| compound | method | remark | electron barrier [eV] |
|---|---|---|---|
| ML WSe2–a-Zr0.7Nb0.3Te1.31N0.56 interface | ML-r2SCAN with hybrid band edges | a learned potential made the glass; this method failed a lab check | 0.57 |
| 4H-SiC–a-Al0.9Zr0.1O1.55 interface | ML-r2SCAN with hybrid band edges | a learned potential made the glass; this method failed a lab check | 1.16 |
| amorphous Hf0.9Sm0.1O1.95 on GaN | ML-r2SCAN with hybrid band edges | a learned potential made the glass; this method failed a lab check; 4f levels left out | 1.84 |
| amorphous Al0.5Si0.5N1.17 on InGaAs2 | ML-r2SCAN with hybrid band edges | a learned potential made the glass; this method failed a lab check | 2.40 |
| 4H-SiC–a-Nb0.8Ti0.2O2.4 interface | ML-r2SCAN with hybrid band edges | a learned potential made the glass; this method failed a lab check | -0.20 |
| ML WS2–a-Nb0.6Er0.4O1.8N0.2 interface | ML-r2SCAN with hybrid band edges | a learned potential made the glass; this method failed a lab check; 4f levels left out | 0.66 |
| InAs–a-Sm0.7Sn0.3O1.65 interface | ML-r2SCAN with hybrid band edges | a learned potential made the glass; this method failed a lab check; 4f levels left out | 2.15 |
| SiGe3–a-B2Hf2O7 interface | ML-r2SCAN with hybrid band edges | a learned potential made the glass; this method failed a lab check | 2.89 |